Estimated by a model fitted to DFT

orthorhombic PdGe(011) on top of trigonal BaMg2Sb2(10-11) by ML-r2SCAN+rVV10 (remark: this method failed a lab check: work of separation) → work of separation 1.04 J/m²
Cu(111)/matlockite-structured LaOCl(001) interface by ML-r2SCAN+rVV10 (remark: this method failed a lab check: a work of adhesion's change between two substrates) → work of separation 0.5 J/m²
rhombohedral NaHoS2(0001) on top of tetragonal CsN3(100) by ML-r2SCAN+rVV10 → work of separation 0.47 J/m²
orthorhombic SiS2(100) on top of monoclinic ZnSiO3(100) by ML-r2SCAN+rVV10 → work of separation 0.34 J/m²
Sn(100)/B-terminated aluminium diboride-structured TaB2(0001) interface by ML-r2SCAN+rVV10 (remark: this method has passed no lab check, and failed one on pairs that react) → work of separation 1.45 J/m²
orthorhombic K2Se3(010) on top of rhombohedral NaLuS2(10-14) by ML-r2SCAN+rVV10 → work of separation 0.5 J/m²
Fm-3m ScS(100) on I4/mmm Y2BiO2(001) by ML-r2SCAN+rVV10 → work of separation 1.49 J/m²
Mo(110)/N-terminated ε-Fe2N-structured Ta2N(−12−11) interface by ML-r2SCAN+rVV10 (remark: this method has passed no lab check, and failed one on pairs that react) → work of separation 4.35 J/m²
P42/mnm MoO2(101) on Pnna BiNbO4(010) by ML-r2SCAN+rVV10 (remark: this method failed a lab check: work of separation) → work of separation 1.48 J/m²
Fd-3m C(111) on R-3 CrGeTe3(0001) by ML-r2SCAN+rVV10 → work of separation 1.92 J/m²
cubic NiMnSb(100) on top of orthorhombic YGe3(001) by ML-r2SCAN+rVV10 → work of separation 2.61 J/m²
cubic ScPd3(111) on top of rhombohedral ZnPdF6(01-12) by ML-r2SCAN+rVV10 (remark: this method failed a lab check: work of separation) → work of separation 3.87 J/m²
cubic LaPd3(110) on top of trigonal Zr5Te6(11-20) by ML-r2SCAN+rVV10 → work of separation 2.43 J/m²
cubic SrMg(111) on top of hexagonal Cr2AlC(0001) by ML-r2SCAN+rVV10 → work of separation 2.51 J/m²
cubic SrCl2(111) on top of cubic CdS(110) by ML-r2SCAN+rVV10 → work of separation 0.36 J/m²
CsCl-type PrCd(100) on top of cubic SrTe(100) by ML-r2SCAN+rVV10 (remark: this method failed a lab check: work of separation) → work of separation 0.65 J/m²